Values estimated by a neural network (not simulated directly)

1. AlZr$_{3}$Si$_{4}$ (Pm): ML-DFT (r2SCAN) electron-phonon resistivity at 300 K 31.0 μΩ cm
2. Zr$_{4}$As$_{5}$ (I4/m): ML-DFT (r2SCAN) electron-phonon resistivity at 300 K 40.1 μΩ cm
3. Y$_{2}$PtGe$_{2}$ (C2/m): ML-DFT (r2SCAN) electron-phonon resistivity at 300 K 67 μΩ cm
4. CaZn$_{9}$Ga$_{7}$Pt$_{6}$ (P1): ML-DFT-PBEsol electron-phonon resistivity at 300 K 33.0 μΩ cm
5. Ta$_{2}$As (P$\bar{3}$1m): ML-DFT (r2SCAN) electron-phonon resistivity at 300 K 73 μΩ cm
6. Zr$_{5}$GeTe$_{3}$As$_{4}$P$_{3}$ (P$\bar{3}$m1): ML-DFT (r2SCAN) electron-phonon resistivity at 300 K 37.8 μΩ cm
7. Y4In5S13 (Pbam): ML-DFT (r2SCAN) electron-phonon resistivity at 300 K 140 μΩ cm
8. Ni$_{2}$Rh$_{2}$B (Cmce): ML-DFT (r2SCAN) electron-phonon resistivity at 300 K 25.1 μΩ cm
9. Fe$_{2}$Pt$_{4}$Si (P4/mmm): ML-DFT (r2SCAN) electron-phonon resistivity at 300 K 12.6 μΩ cm
10. SrFe$_{4}$Ge$_{6}$ (I$\bar{4}$2m): ML-DFT (r2SCAN) electron-phonon resistivity at 300 K 153 μΩ cm
11. ordered PdIn$_{0.75}$Ga$_{0.25}$ (P4/mmm): ML-PBEsol + spin-orbit coupling electron-phonon resistivity at 300 K 10.3 μΩ cm
12. WB2 (P6/mmm): ML-DFT (r2SCAN) electron-phonon resistivity at 300 K 12.9 μΩ cm
13. Ba$_{7}$SrAs$_{8}$Au$_{8}$ (I4/mmm): ML-DFT (r2SCAN) electron-phonon resistivity at 300 K 79 μΩ cm
14. Y$_{3}$Sc$_{12}$Ga$_{3}$Cu$_{4}$Pt$_{5}$ (P$\bar{6}$2m): ML-PBEsol + spin-orbit coupling electron-phonon resistivity at 300 K 128 μΩ cm
15. MgTi$_{4}$ (Immm): ML-PBEsol + spin-orbit coupling electron-phonon resistivity at 300 K 105 μΩ cm
16. HoRh$_{2}$Nb$_{2}$ (I4/mmm): ML-DFT (r2SCAN) electron-phonon resistivity at 300 K 28.0 μΩ cm
17. AcPd$_{5}$ (P6/mmm): ML-DFT (r2SCAN) electron-phonon resistivity at 300 K 33.2 μΩ cm
18. YNiAl (P$\bar{6}$2m): ML-DFT (r2SCAN) electron-phonon resistivity at 300 K 39.0 μΩ cm
19. LaW5 (P4/mmm): ML-DFT (r2SCAN) electron-phonon resistivity at 300 K 25.9 μΩ cm
20. MoNi$_{14}$Ga (P4/mmm): ML-DFT-PBEsol electron-phonon resistivity at 300 K 28.6 μΩ cm
21. Ta$_{3}$Nb$_{2}$In$_{2}$B$_{9}$ (P$\bar{3}$m1): ML-DFT-PBEsol electron-phonon resistivity at 300 K 14.4 μΩ cm
22. dysprosium iron silicide (DyFe2Si2) (I4/mmm): ML-DFT (r2SCAN) electron-phonon resistivity at 300 K 17.5 μΩ cm
23. GeBi (I4mm): ML-PBEsol + spin-orbit coupling electron-phonon resistivity at 300 K 15.6 μΩ cm
24. Ti$_{4}$GeAs$_{3}$ (Cmmm): ML-DFT (r2SCAN) electron-phonon resistivity at 300 K 27.6 μΩ cm